RT ML-estimated energy gap of Cs2SrSe2(H2O)2: 3.1 eV